ML estimates for possibly hypothetical materials (not calculations)

Compound & Symmetry & System & Method & Result \\
\hline
Ca3Ti7Ga2 & R-3m, No. 166 & - & ML-r²SCAN & sunlight absorbed by an opaque piece 42.3 % \\
AuIrSe2 & R-3m, No. 166 & - & ML-HSE & electronic polarisability 15.8 Å³ per formula unit \\
Mn2TiTaO8 & Cmmm, No. 65 & - & ML-r²SCAN+U & elastic constant (C12) 23 GPa \\
Y3TiN4 & Cmmm, No. 65 & - & ML-r²SCAN & formation energy with spin-orbit coupling -1.85 eV/atom \\
Cu2CdSnPo4 & I-42m & - & ML-r²SCAN & reflectance (650 nm) 33.9 % \\
YCd2Cu4Ir & P63/mcm, No. 193 & - & ML-r²SCAN & states at Fermi level 0.437 per eV per atom \\
La2IrZn & Amm2, No. 38 & - & ML-r²SCAN & elastic constant (C66) 18.1 GPa \\
Sc3Mn2RuGe3 & Amm2, No. 38 & - & ML-r²SCAN & vibrational free energy (298 K) -12 meV/atom \\
Zn2Ga2O5 & P63/mcm, No. 193 & - & ML-r²SCAN & strongest infrared line's intensity 2264 km/mol \\
La2TiNiPtN2O13 & P21/c & - & ML-r²SCAN+U & longitudinal sound speed 5.10 km/s \\
Nd2N & R-3m & - & ML-vdW-DF-cx & volume 23.5 Å³/atom \\
Ba6Ti3Te2O18 & Imm2 & - & ML-r²SCAN+rVV10 and r²SCAN & largest shear d 22.4 pC/N \\
hexagonal Hf5Al3N (0001)/cubic Pb (110), lattice match 3 & - & - & ML-r²SCAN+rVV10 & contact potential -0.07 eV \\
Zn0.1875Cd0.125Mg0.6875S0.75Se0.25–GaAs0.5Sb0.5 heterointerface, strained to InAs0.75Sb0.25 (001) & - & - & ML-HSE06 + SOC & estimated first layer's gap 1.99 eV \\
PMnSe2Br & Pnma, No. 62 & at 300 K & ML-r²SCAN+rVV10 & tunnelling percent of conductivity 15.1 \\
Fr3MnH5 & I4/mcm, No. 140 & - & ML-r²SCAN + SOC & conduction spin splitting 0.0 meV \\